Properties predicted by machine learning (not first-principles results):

Calculations on K$_2$Ba$_5$Nb$_8$O$_{26}$ (space group Cm, monoclinic) with ML-DFT (r2SCAN) yield an estimated E$_{gap}$ of 2.27 eV.